Machine-learned estimates follow: all values approximate what the named method would give, and none is a calculation or measurement. Some random noise has been added.

ML-estimated HSE06 | the Sb_As substitutional defect paired with substitutional La on the In site at nearest-neighbour distance in InGaAs2 | binding energy (neutral pair relative to its separate neutral parts, positive if bound) | 0.1 eV
For an interstitial B atom at the interface of Ga on SiGe(001) (remark: an idealized interface), ML-estimated r2SCAN gives the interfacial dopant segregation energy as about -3.2 eV.
When the VGe2 (CrSi2 type)/Si(110) heterointerface hosting substitutional Zn on the Si site (remark: an idealized interface) is treated with ML-estimated r2SCAN, the minimum segregation energy (interface minus semiconductor interior, at the most favourable site) is -1.5 eV.
The ML-estimated r2SCAN+rVV10 prediction for the relaxed work of separation (impurity left on the energetically preferred surface) of a layer of Ru(0001) on a substrate of baddeleyite-type HfO2(111) with 8.2e14 O atoms per square centimetre sandwiched between them (remark: this method failed a lab check: a work of adhesion's change between two substrates) is 1.1 J/m2.
As for the dopant-decorated vacancy Be4V in germanium after capturing the Ta interstitial (remark: all defects neutral), the interstitial-to-cluster binding energy with ML-estimated HSE06 comes out at 2.9 eV.
When the In_Si substitutional defect in the interfacial region of amorphous Y0.8Ta0.2O1.7/SiGe3(001) (remark: an idealized interface; a learned potential made the glass) is treated with ML-estimated r2SCAN, the segregation energy (dopant energy at the best interface site minus that inside the semiconductor) is 0.01 eV.
At the ML-estimated r2SCAN level, the interface segregation energy (lowest-energy interface site minus semiconductor bulk site) for the Zn_Si substitutional defect at the interface of Si(001) with an overlayer of Y (remark: an idealized interface) is -2.3 eV.
ML-estimated HSE06 binding energy (energy released when two neutral defects form a neutral pair) for SiGe, ordered as zinc blende (the real alloy is random) containing a single Al interstitial and the As_Ge substitutional defect as nearest neighbours: about 0.2 eV.
The entry for O substituting for Si directly beside Bi occupying one Si site in SiGe, ordered as zinc blende (the real alloy is random) records the ML-estimated HSE06 neutral-state binding energy as 0.5 eV.
ML-estimated r2SCAN puts the interfacial segregation energy (energy at the preferred interface site, taking the semiconductor interior as zero) for the Ga_Si substitutional defect at an interface site in the amorphous Ta0.8Zr0.2O2.4/SiGe3(001) stack (remark: an idealized interface; a learned potential made the glass) at about -0.2 eV.
The ML-estimated r2SCAN result for the segregation energy (best interface site versus semiconductor bulk, negative values favour pile-up) of Be substituting for Si located at the Si(110)/NiP boundary (remark: an idealized interface) is -2.2 eV.
Based on ML-estimated HSE06, the binding energy (energy released when two neutral defects form a neutral pair) for a vacancy on the O sublattice directly beside the Sb-on-O substitution in InGaZnO4 (P2/m) is estimated at 1.8 eV.
For an overlayer of V(110) on V-ended 211 MAX-type V2AlC(0001) with Cl at 0.83 monolayer coverage at the buried interface (remark: this method has passed no lab check, and failed one on pairs that react), we find the ML-estimated r2SCAN+rVV10 work of adhesion (energy per area to part the interface into relaxed surfaces, leaving the impurity where the energy is lower) to be 2.3 J/m².
Next is Cu(111) on tugarinovite-type MoO2(100) with 7.3 atoms/nm² of Ti between them (remark: not checked against measurements), where ML-estimated r2SCAN puts the relaxed work of adhesion at 1.7 J/m2.
Estimated defect binding energy (pair and separate parts all uncharged, positive means bound) for the F-on-O substitution and the Nb interstitial in adjacent positions in the CeO2 (Fm-3m) lattice (ML-estimated HSE06): 0.42 eV.
Checked the ML-estimated HSE06 neutral complex binding energy for Ge containing a single Cr interstitial and Ga occupying one Ge site as nearest neighbours and got about 1.1 eV.
Using ML-estimated r2SCAN+rVV10, we find that the interfacial work of separation (both surfaces relaxed, impurity retained by the one that binds it more strongly) for NiAl(110) in contact with TaN(110) (rock salt structure) across an interface containing N at 1/2 monolayer coverage (remark: this method has passed no lab check, and failed one on pairs that react) is 1.6 J/m2.
The entry for the vacancy-centred SiC2V cluster in Ge (remark: all defects neutral) records the ML-estimated HSE06 total vacancy-dopant binding energy as 0.3 eV.
